Estimates, from a fitted model

For each compound: ML-estimated bandgap [eV]; ML-estimated Debye temperature [kelvins]; ML-estimated volume per atom [Å³ per atom]
Cd2AsBr: 1.7 161 29.1
NaFe$_{0.6}$Ga$_{0.4}$W$_2$O$_8$: 2.4 356 12.65
AgBiHgTe3: 0.29 129 30.1
RbI$_{0.17}$Br$_{0.83}$: 6.4 129 42.4
aluminum indium arsenide Al$_{0.003}$In$_{0.997}$As: 0.39 244 27.8
Ag$_2$GePbS$_4$: 1.8 177 22.6
CuC$_{0.99}$B$_{0.01}$SNI$_{0.04}$: 3.8 255 17.26
potassium hafnium tungsten oxide KHf$_{0.31}$W$_{1.69}$O$_6$: 3.5 308 14.50
ZrS0.43Se1.57: 1.2 227 24.5
rubidium zinc tin selenide Rb$_2$ZnSnSe$_4$: 2.2 167 30.0
potassium tin silver sulfide KSnAgS$_3$: 2.2 186 26.1
Nd2CuS1.2Te2.8: 0.9 211 26.5
GaSe3: 1.8 195 25.7
Cs$_{0.25}$Rb$_{0.75}$GeTaS$_5$: 1.9 214 25.5
Cu6PS1.5Se3.5Cl (F-43m): 1.9 241 18.58
RbMg0.05Pd0.95: 1.4 134 32.7
As$_3$Nb$_6$O$_{25}$V: 3.2 454 13.52
Ba$_{0.68}$Eu$_{1.32}$SiSe$_4$: 2.1 198 28.2
europium samarium selenide EuSm$_2$Se$_4$: 1.5 219 26.7
Cs2HIO: 4.4 111 32.6
Rb0.03Cs0.97SbS2O8: 4.6 231 16.19
Zr3Cd6Fe2Si2O18: 2.7 407 12.36
C$_2$IO$_3$: 3.8 188 18.12
Ba$_{2.95}$Sn$_{0.05}$Dy$_2$P$_4$S$_{16}$: 3.2 245 24.8
Cl10H18N6PbRh2: 2.4 236 13.54
Ba2As2Se1.5O3.5: 2.1 233 21.7
Cs$_{0.97}$Rb$_{0.03}$InCuSe$_3$: 1.4 159 30.0
TlAsO2: 2.8 185 18.57
MgAsSe$_3$: 1.9 211 24.4
terbium copper oxide TbCuO$_2$: 3.3 314 15.73
CrGe$_3$F$_{15}$: 4.4 284 13.81
Dy3Ni2P6I31: 1.9 110 40.2